Values estimated by a neural network for possibly hypothetical materials.

## Ca2Pd2Co2Si3(112) slab in I-4m2
ML-r2SCAN results
E_surf: 1.32 J/m^2

## BaW3O10 in P21/c
ML-r²SCANh results
electronic part of the relative permittivity (ε_el): 4.16

## Fr4Cs8Cu9Cl30 in P1
ML-HSE06 results
estimated energy band gap: 1.74 eV

## LuPd(110) [Pm-3m] on a TlCl(110) [Pm-3m] substrate
ML-r²SCAN+rVV10 results
remark: this method failed a lab check
separation work: 1.28 J/m^2

## Ra2Li2Zr2I7F7(30-1) slab in P21/m
ML-r²SCAN+rVV10 results
valence band maximum below the vacuum level: 6.15 eV

## TiO2(001) (brookite type)/Pd(111) interface
ML-r²SCAN+rVV10 with HSE06 band edges results
Schottky barrier Φ_n: 1.07 eV

## ScAgSnTe3 in P21/m
ML-r²SCAN+rVV10 results
remark: without LO-TO splitting
top zone-centre optical mode: 208 cm⁻¹

## Na4SrSb2 in P2/m
ML-r²SCAN and r²SCAN+rVV10 results
electronic part of the relative permittivity (ε_el): 7.42